Within ML-r2SCAN, non-crystalline Mo50Fe40Ge10 (at.%) (remark: a learned potential made the glass; the modulus is about 15% above a fully relaxed glass's) is found to have a tensile modulus of 152 GPa.
27.4P2O5·53.5SnO2·19.1WO3 glass was studied in ML-r2SCAN+rVV10 (remark: a learned potential made the glass), where its tensile modulus equals 64 GPa.
56.1TiO2·22GeO2·11Ta2O5·11La2O3 glass was studied in ML-r2SCAN+rVV10 (remark: a learned potential made the glass), where its tensile modulus equals 96 GPa.
Within ML-r2SCAN+rVV10, Si0.96Na0.04O0.322N1.079 glass (remark: a learned potential made the glass) is found to have a tensile modulus of 209 GPa.
Within ML-r2SCAN+rVV10, Ge55B24N21 glass (2.576 g/cm3) (remark: a learned potential made the glass) is found to have a tensile modulus of 148 GPa.
amorphous C65H13Si15O7 at 2.649 g/cm³ was studied in ML-r2SCAN+rVV10 (remark: a learned potential made the glass), where its tensile modulus equals 263 GPa.
In25Sb57Te18 glass was studied in ML-r2SCAN+rVV10 (remark: a learned potential made the glass), where its tensile modulus equals 34.1 GPa.
63HfO2·21.2Al2O3·15.8ZrO2 glass was studied in ML-r2SCAN+rVV10 (remark: a learned potential made the glass), where its tensile modulus equals 152 GPa.
(ZrO2)0.75(SiO2)0.19(HfO2)0.06 glass was studied in ML-r2SCAN+rVV10 (remark: a learned potential made the glass), where its tensile modulus equals 125 GPa.
70.1PbO·29.9Nb2O5 glass was studied in ML-r2SCAN+rVV10 (remark: a learned potential made the glass), where its tensile modulus equals 40.2 GPa.
Ca50Se21S29 glass was studied in ML-r2SCAN+rVV10 (remark: a learned potential made the glass), where its tensile modulus equals 44.3 GPa.
66SiO2·22MgO·12HfO2 glass was studied in ML-r2SCAN+rVV10 (remark: a learned potential made the glass), where its tensile modulus equals 83 GPa.